Surrogate-model predictions

We ran ML-r2SCAN on interstitial N atoms carrying total charge -1 in GaP [F-43m] (zinc-blende) and found that its migration barrier is 1.45 eV.
We ran surrogate r2SCAN on the 0 state of Fe atom at an interstitial site in rutile SnO2 and found that its energy barrier for diffusion (excluding formation) is 0.41 eV.
We ran ML-estimated r2SCAN on mobile interstitial Al with charge +3 in SiGe, ordered as zinc blende (the real alloy is random) and found that its migration barrier is 1.2 eV.
When vanadium hopping between interstitial positions in bixbyite Y2O3 [Ia-3, #206] (+3 charge state) is calculated with ML-predicted r2SCAN meta-GGA, the migration barrier is 1.87 eV.
We ran surrogate r2SCAN on La_Al–V_Al pair in the -3 charge state in AlAs (zinc-blende) and found that its activation energy for migration is 2.35 eV.
We ran ML-predicted HSE06 on the +1 state of In atom at an interstitial site in BeO [P63mc] (wurtzite) and found that its hopping barrier for long-range diffusion is 1.08 eV.
We ran ML-predicted r2SCAN on the interstitial Pd atom in the +2 charge state in La2O3 [P-3m1] (hexagonal) and found that its migration barrier is 1.11 eV.
We ran surrogate HSE06 on the 0 state of mobile interstitial Mg in Al2O3 (θ-phase) and found that its kinetic barrier to long-range diffusion is 0.57 eV.
We ran surrogate HSE06 on vanadium interstitial migration in ordered crystalline IGZO (doubly positive) and found that its migration barrier is 1.16 eV.
When interstitial P [+1] in ZnO [P63mc] (wurtzite) is calculated with ML-predicted HSE06, the rate-limiting migration barrier is 1.29 eV.
When the -1 state of As(i) in CaF2 (fluorite-type) is calculated with estimated r2SCAN, the long-range migration barrier is 0.73 eV.
We ran ML-r2SCAN on the -1 state of Al_C bound to a nearest-neighbour C vacancy in C (diamond-cubic) and found that its long-range migration barrier is 8.09 eV.
When interstitial Mo atoms, q = +2 in In2O3 (bixbyite) is calculated with ML-predicted HSE06, the rate-limiting migration barrier is 1.45 eV.
We ran ML-r2SCAN on Be on Mo moving with a neighbouring V_Mo in Mo [Im-3m] (bcc) and found that its migration enthalpy is 1.31 eV.
When titanium migration by the interstitial mechanism in ZrO2 [P42/nmc] (tetragonal, charge +4) is calculated with ML-predicted r2SCAN, the activation energy for migration is 2.51 eV.
We ran ML-estimated r2SCAN on the Te interstitial in charge state +2 in rock-salt MgO and found that its diffusion barrier is 1.86 eV.
When H in interstitial configuration with charge +1 in ZnTe (zinc-blende) is calculated with ML-predicted r2SCAN, the long-range migration barrier is 0.5 eV.
We ran surrogate r2SCAN on Li(Co) diffusing via V(Co) in CoSi2 (fluorite-type) and found that its hopping barrier for long-range diffusion is 2.49 eV.
When Be_int [0] in zinc-blende GaAs is calculated with surrogate HSE06, the diffusion barrier is 0.89 eV.
When interstitially diffusing N in charge state -1 in Ga2O3 (β-phase) is calculated with estimated r2SCAN, the diffusion barrier is 1.34 eV.
When He migration by the interstitial mechanism in Ag [Fm-3m] (fcc) is calculated with ML-estimated r2SCAN, the rate-limiting migration barrier is 0.11 eV.
We ran ML-predicted r2SCAN on diffusing Co interstitials, q = 0 in TiO2 [I41/amd] (anatase) and found that its migration enthalpy is 0.8 eV.
When interstitial W [+4] in rhombohedral LiTaO3 is calculated with ML-predicted HSE06, the migration barrier is 2.91 eV.
When the +3 state of As_i in Cu2O (cuprite) is calculated with estimated r2SCAN, the migration enthalpy is 0.9 eV.
When the +1 state of F_i in 3C-SiC is calculated with estimated r2SCAN, the migration barrier is 2.4 eV.
We ran ML-r2SCAN on W hopping via vacancies in CdTe [F-43m] (zinc-blende, on Cd's site, paired with a vacancy of Cd, charge -3) and found that its migration barrier is 1.55 eV.
When vacancy-assisted Ca on Sc sites (with V_Sc) in charge state -4 in Sc2O3 [Ia-3] (bixbyite) is calculated with surrogate r2SCAN, the migration enthalpy is 2.61 eV.
We ran surrogate HSE06 on the Nb interstitial with charge +3 in Si [Fd-3m] (diamond-cubic) and found that its rate-limiting migration barrier is 1.64 eV.
When the Ge interstitial in charge state -2 in ZnS [F-43m] (zinc-blende) is calculated with ML-predicted r2SCAN, the migration barrier is 1.03 eV.
We ran surrogate r2SCAN on Zr atom at an interstitial site [+4] in GaN (wurtzite) and found that its migration barrier is 1.71 eV.
We ran ML-predicted r2SCAN on the +2 state of the interstitial S atom in LaAlO3 (rhombohedral) and found that its migration energy is 1.59 eV.
We ran surrogate r2SCAN on interstitial palladium diffusion in BN [F-43m] (zinc-blende, charge +2) and found that its migration barrier is 1.74 eV.